ML estimates for known or invented materials (not calculations):

PdAs2 on AlN(0001)
functional: ML-r2SCAN with HSE06 band edges
remark: this method failed a lab check
n-type Schottky barrier: 2.19 eV

OsB₂ contact on ZnO(0001̄)
functional: ML-r2SCAN with HSE06 band edges
remark: this method failed a lab check
n-type Schottky barrier: -0.02 eV

Rh contact on F-terminated diamond(001)
functional: ML-r2SCAN with HSE06 band edges
remark: this method failed a lab check
n-type Schottky barrier: 1.81 eV

PdSn contact on 4H-SiC(0001̄)
functional: ML-r2SCAN with HSE06 band edges
remark: this method failed a lab check
n-type Schottky barrier: 1.40 eV

NbB contact on diamond(111)
functional: ML-r2SCAN with HSE06 band edges
remark: this method failed a lab check
n-type Schottky barrier: 4.26 eV

Mg contact on H-terminated diamond(111)
functional: ML-r2SCAN with HSE06 band edges
remark: this method failed a lab check
n-type Schottky barrier: 4.68 eV

Ca₃Au contact on SiGe(001)
functional: ML-r2SCAN with HSE06 band edges
remark: this method failed a lab check
n-type Schottky barrier: 0.31 eV

ScRh3 on AlAs(110)
functional: ML-r2SCAN with HSE06 band edges
remark: this method failed a lab check
n-type Schottky barrier: 0.75 eV

Ni₃Ge contact on InP(001)
functional: ML-r2SCAN with HSE06 band edges
remark: this method failed a lab check
n-type Schottky barrier: 0.40 eV

YCo3 on c-BN(110)
functional: ML-r2SCAN with HSE06 band edges
remark: this method failed a lab check
n-type Schottky barrier: 2.58 eV

NiSb₂ contact on Si(001)
functional: ML-r2SCAN with HSE06 band edges
remark: this method failed a lab check
n-type Schottky barrier: 0.62 eV

Au3Zn on 6H-SiC(0001)
functional: ML-r2SCAN with HSE06 band edges
remark: this method failed a lab check
n-type Schottky barrier: 1.36 eV

Ti₃Sb contact on BP(001)
functional: ML-r2SCAN with HSE06 band edges
remark: this method failed a lab check
n-type Schottky barrier: 0.89 eV

Mg₂Er contact on SiGe(110)
functional: ML-r2SCAN with HSE06 band edges
remark: this method failed a lab check; 4f levels left out
n-type Schottky barrier: 0.55 eV

VCoSi contact on InAlP₂(001)
functional: ML-r2SCAN with HSE06 band edges
remark: this method failed a lab check
n-type Schottky barrier: 1.12 eV

TiIr₃ contact on Si(111), with segregated In
functional: ML-r2SCAN with HSE06 band edges
remark: this method failed a lab check
n-type Schottky barrier: 0.65 eV

ScNiGa₂ contact on GaN(0001̄)
functional: ML-r2SCAN with HSE06 band edges
remark: this method failed a lab check
n-type Schottky barrier: 0.74 eV

LaCu₂ contact on Si(111), with segregated B
functional: ML-r2SCAN with HSE06 band edges
remark: this method failed a lab check
n-type Schottky barrier: 0.45 eV

ScPd contact on AlN(101̄0)
functional: ML-r2SCAN with HSE06 band edges
remark: this method failed a lab check
n-type Schottky barrier: 2.54 eV

ZrIr₃ contact on Si(111)
functional: ML-r2SCAN with HSE06 band edges
remark: this method failed a lab check
n-type Schottky barrier: 0.54 eV

Pd₂As contact on GaAs(001)
functional: ML-r2SCAN with HSE06 band edges
remark: this method failed a lab check
n-type Schottky barrier: 0.80 eV

La2Ni3 on InP(001)
functional: ML-r2SCAN with HSE06 band edges
remark: this method failed a lab check
n-type Schottky barrier: 0.02 eV

Ti2Pd3 on 3C-SiC(110)
functional: ML-r2SCAN with HSE06 band edges
remark: this method failed a lab check
n-type Schottky barrier: 0.49 eV

ScPd on F-terminated diamond(111)
functional: ML-r2SCAN with HSE06 band edges
remark: this method failed a lab check
n-type Schottky barrier: 0.49 eV

Au₃Zn contact on 3C-SiC(001)
functional: ML-r2SCAN with HSE06 band edges
remark: this method failed a lab check
n-type Schottky barrier: 0.38 eV

Ta₂B contact on β-Ga₂O₃(100)
functional: ML-r2SCAN with HSE06 band edges
remark: this method failed a lab check
n-type Schottky barrier: 0.25 eV

Ti2AlN on InAs(001)
functional: ML-r2SCAN with HSE06 band edges
remark: this method failed a lab check
n-type Schottky barrier: -0.47 eV

FeAl contact on Si(001)
functional: ML-r2SCAN with HSE06 band edges
remark: this method failed a lab check
n-type Schottky barrier: 0.44 eV

Nb₃Au₂ contact on AlGaN₂(0001̄)
functional: ML-r2SCAN with HSE06 band edges
remark: this method failed a lab check
n-type Schottky barrier: 1.96 eV

NbNi₃ contact on β-Ga₂O₃(001)
functional: ML-r2SCAN with HSE06 band edges
remark: this method failed a lab check
n-type Schottky barrier: 0.36 eV

Hf2Ga3 on CdS(000-1)
functional: ML-r2SCAN with HSE06 band edges
remark: this method failed a lab check
n-type Schottky barrier: 0.45 eV

Ti₃Au contact on BeTe(110)
functional: ML-r2SCAN with HSE06 band edges
remark: this method failed a lab check
n-type Schottky barrier: 1.46 eV